Approximate values from a learned model for possibly hypothetical materials (not simulated directly):

ML-r2SCAN gives Ca and Ge on each other's sites in CaGe (Cmcm) (charge: 0) a total energy change on exchanging the positions of two nearby atoms of 4.68 eV.

ML-r2SCAN predicts that the (20$\bar{2}$1) trigonal Bi$_{2}$ZrO surface (P$\bar{3}$m1, #164) has a surface energy of 0.34 J m⁻².

ML-HSE06 gives monoclinic Mg$_{2}$WPt$_{3}$Sb$_{3}$ (Cc, #9) a predicted band gap of 0.00 eV.

ML-r²SCAN+rVV10 gives a film of orthorhombic MgSiN$_{2}$ (100) on tetragonal AgAlS$_{2}$ (101) (remark: this method failed a lab check) a work of separation W$_{sep}$ of 1.55 J m⁻².

ML-r²SCAN+rVV10 gives Nb6P4O3 (P2/m) (remark: without LO-TO splitting) a highest Γ-point phonon frequency of 565 cm⁻¹.

ML-r2SCAN gives the interface between PdN and amorphous ZrO$_{2}$ (remark: a learned potential made the glass) an unrelaxed W$_{ad}$ of 1.52 J m⁻².

ML-HSE06 predicts that MgBe2ZnSe2S2 (P-1) has a predicted band gap of 3.92 eV.

ML-HSE06 predicts that orthorhombic C$_{3}$H$_{6}$KO$_{7}$P (P2$_{1}$2$_{1}$2$_{1}$, #19) has a static dielectric constant of 4.63.

ML-r2SCAN gives the (121) orthorhombic OsB$_{2}$ surface (Pmmn, #59) a work function φ of 5.24 eV.

ML-HSE06 gives triclinic MnIn(PO$_{4}$)$_{2}$ (P$\bar{1}$, #2) a predicted band gap of 3.09 eV.

ML-HSE06 + spin-orbit coupling predicts that Cd0.75Mg0.25Te/CdTe on CdTe(001) (remark: this method failed a lab check) has a valence band discontinuity ΔE$_{v}$ (positive if higher in Cd$_{0.75}$Mg$_{0.25}$Te) of -0.15 eV.

ML-HSE06 gives an interstitial H atom in monoclinic Ba(N$_{3}$)$_{2}$ (P2$_{1}$/m, #11) (remark: further charges may be stable) a charge-state transition level (0/+1) referenced to the VBM of 2.36 eV.

ML-r2SCAN gives VO2 (C2/c) (remark: without LO-TO splitting) a highest Γ-point phonon frequency of 882 cm⁻¹.

ML-r²SCAN with HSE06 band edges gives Mg2Y on diamond(001) (remark: this method failed a lab check) a barrier height Φ$_{Bn}$ of 4.34 eV.

an ML model of a learned potential gives non-crystalline La$_{2}$O$_{3}$–SiO$_{2}$ (43.9 mol% La$_{2}$O$_{3}$, 56.1 mol% SiO$_{2}$) a mass density ρ$_{m}$ of 5.03 g/cm³.

an ML model of the study of a defect (r²SCAN, against HSE06's band edges) predicts that an interstitial Pt atom in monoclinic ZnAl$_{2}$O$_{4}$ (P2/c, #13) (remark: further charges may be stable) has a defect formation energy E$_{f}$ (E$_{F}$ at midgap, most favorable chemical potentials) of 6.71 eV.

ML-HSE06 predicts that monoclinic Sr$_{2}$PdRhF$_{8}$ (C2/m, #12) has a predicted band gap of 2.34 eV.

ML-G0W0 with spin-orbit coupling gives tetragonal CsInTe$_{2}$ (I4/mcm, #140) a predicted band gap of 2.25 eV.

ML-r²SCAN+rVV10 predicts that amorphous Sn87In13 oxide (remark: a learned potential made the glass) has an energy of formation of -1.74 eV/atom.

ML-HSE06 + spin-orbit coupling predicts that the junction between Zn$_{0.375}$Cd$_{0.625}$Se and AlAs on a (001) InP substrate (remark: this method failed a lab check) has a valence band discontinuity ΔE$_{v}$ (positive if higher in Zn$_{0.375}$Cd$_{0.625}$Se) of -0.51 eV.

ML-r²SCAN+rVV10 predicts that non-crystalline La$_{2}$O$_{3}$–Ga$_{2}$O$_{3}$–GeO$_{2}$ (43.5 mol% La$_{2}$O$_{3}$, 41.7 mol% Ga$_{2}$O$_{3}$, 14.8 mol% GeO$_{2}$) (remark: a learned potential made the glass) has a material density of 5.67 g/cm³.

ML-HSE06 gives AgNbHfO5 (P-1) a predicted band gap of 3.76 eV.

ML-HSE06 + spin-orbit coupling predicts that AlAs0.375Sb0.625/Al0.5625Ga0.4375Sb on InAs(001) (remark: this method failed a lab check) has a conduction band discontinuity ΔE$_{c}$ (positive if higher in Al$_{0.5625}$Ga$_{0.4375}$Sb) of 0.23 eV.

ML-HSE06 gives the (10-2) surface of HfGeO3 (P21/m) (from the bulk band edges) an IP of 6.18 eV.

ML-HSE06 predicts that non-crystalline SiO$_{2}$–Ta$_{2}$O$_{5}$ (90.1 mol% SiO$_{2}$, 9.9 mol% Ta$_{2}$O$_{5}$) (remark: a learned potential made the glass) has a predicted bandgap with tail states of 5.56 eV.

ML-r²SCAN+rVV10 predicts that a film of cubic Pt (100) on trigonal BaSb$_{2}$O$_{6}$ (10$\bar{1}$2) (remark: this method failed a lab check) has a work of separation W$_{sep}$ of 1.43 J m⁻².

ML-r2SCAN gives amorphous SiO$_{2}$/HfO$_{2}$ with a mixed-oxide dipole layer (50% Be, 50% In) (remark: a learned potential made the glass; this method failed a lab check; the HfO2 is largely crystalline) a ΔVt of -0.038 V.

ML-r2SCAN gives the (11-20) surface of Mg2ZnHg2Se5 (R3m) an IP of 5.79 eV.

ML-r2SCAN predicts that non-crystalline B$_{0.5}$Si$_{0.5}$O$_{0.75}$N$_{0.67}$ (remark: a learned potential made the glass) has a total dielectric constant (electronic + ionic) of 4.90.

ML-r²SCAN+rVV10 predicts that triclinic C$_{10}$H$_{7}$Cl$_{2}$NO (P$\bar{1}$, #2) has an electron effective mass of 6.0 m_e.

ML-r²SCAN with HSE06 band edges predicts that a S substitutional on O in rhombohedral ZnTiO$_{3}$ (R3c, #161) (remark: further charges may be stable) has a charge-state transition level (-1/0) referenced to the VBM of 4.15 eV.

ML-r2SCAN gives the (112) tetragonal La$_{4}$AgAu surface (P4/mcc, #124) a work function φ of 2.91 eV.